Formula  Symmetry  Theory  Result
CaIn2MoNi10  Pnma, no. 62  ML-r²SCAN  product of resistivity and electron mean free path along the least favourable axis 28.8 ×10⁻¹⁶ Ω m²
MgSc2Zn16  R3m, no. 160  ML-r²SCAN  estimated band-gap energy (incl. SOC) 0.00 eV